Surrogate-model predictions

Task: estimate the ML-r2SCAN+rVV10 result for I4/mcm W5Si3(100) on I41/amd Mo2N(001).
Answer: work of separation 2.85 J/m²

Q: What does ML-r2SCAN+rVV10 give for Y5Ge3(10-10) [P63/mcm] on TbZn(110) [Pm-3m]?
A: The work of separation is 2.33 J/m².

Task: estimate the ML-r2SCAN+rVV10 result for Fm-3m La(110) on I4/mmm ZrH2(112).
Answer: work of separation 2.11 J/m²

Task: estimate the ML-r2SCAN+rVV10 result for CuSbS2(001) [Pnma] on ZnGa2Te4(100) [I-4].
Answer: work of separation 0.31 J/m²